{"formula": "Sr-terminated cubic perovskite-structured SrMoO₃ (001)–RuAl (110) interface", "xc": "ML-r2SCAN+rVV10", "remark": "this method failed a lab check", "ideal work of separation [J m-2]": 1.3}
{"formula": "CuZn(110) on Ti5Si3(10−10) (Mn5Si3 structure)", "xc": "ML-r2SCAN+rVV10", "remark": "this method failed a lab check", "ideal work of separation [J m-2]": 3.1}
{"formula": "Pt-terminated delafossite-structured PtCoO₂ (0001)–Ga (010) interface", "xc": "ML-r2SCAN+rVV10", "remark": "this method failed a lab check", "ideal work of separation [J m-2]": 4.8}
{"formula": "Au(001) on Si-ended Mo3Si(110) (A15 structure)", "xc": "ML-r2SCAN+rVV10", "remark": "this method failed a lab check", "ideal work of separation [J m-2]": 2.8}
{"formula": "rock salt-structured TaC (001)–Sb (0001) interface", "xc": "ML-r2SCAN+rVV10", "remark": "this method failed a lab check", "ideal work of separation [J m-2]": 0.7}
{"formula": "Hf-terminated aluminium diboride-structured HfB₂ (0001)–W (110) interface", "xc": "ML-r2SCAN+rVV10", "remark": "this method failed a lab check", "ideal work of separation [J m-2]": 5.4}
{"formula": "Ni(111) on TiSi2(111) (C54 structure)", "xc": "ML-r2SCAN+rVV10", "remark": "this method failed a lab check", "ideal work of separation [J m-2]": 3.9}
{"formula": "Zn(0001) on TiSi2(001) (C54 structure)", "xc": "ML-r2SCAN+rVV10", "remark": "this method failed a lab check", "ideal work of separation [J m-2]": 1.9}
{"formula": "Cd(0001) on YB6(111) (calcium hexaboride structure)", "xc": "ML-r2SCAN+rVV10", "remark": "this method failed a lab check", "ideal work of separation [J m-2]": 0.9}
{"formula": "β-YF3-structured YF₃ (111)–Al (001) interface", "xc": "ML-r2SCAN+rVV10", "remark": "this method failed a lab check", "ideal work of separation [J m-2]": 0.5}
{"formula": "berlinite-structured AlPO₄ (101̄2)–V (110) interface", "xc": "ML-r2SCAN+rVV10", "remark": "this method failed a lab check", "ideal work of separation [J m-2]": 1.8}
{"formula": "Zr-terminated 211 MAX-structured Zr₂SnC (0001)–Ru (0001) interface", "xc": "ML-r2SCAN+rVV10", "remark": "this method failed a lab check", "ideal work of separation [J m-2]": 5.1}
{"formula": "W(110) on KCl(110) (rock salt structure)", "xc": "ML-r2SCAN+rVV10", "remark": "this method failed a lab check", "ideal work of separation [J m-2]": 0.5}
{"formula": "Pb(111) on W2B(101) (CuAl2 structure)", "xc": "ML-r2SCAN+rVV10", "remark": "this method failed a lab check", "ideal work of separation [J m-2]": 2.4}
{"formula": "ζ-Fe2N-structured Mo₂C (101)–CuPd (110) interface", "xc": "ML-r2SCAN+rVV10", "remark": "this method failed a lab check", "ideal work of separation [J m-2]": 3.6}
{"formula": "β-NaFeO2-structured MgSiN₂ (010)–Pt (001) interface", "xc": "ML-r2SCAN+rVV10", "remark": "this method failed a lab check", "ideal work of separation [J m-2]": 2.3}